# Values estimated by a neural network (not calculations)

compound  functional  remark  hole barrier height [eV]
V₂AlC (0001) [P6₃/mmc]/CaCl₂ (100) [Pnnm] contact  ML-r²SCAN+rVV10 with HSE06 band edges  this method failed a lab check  4.6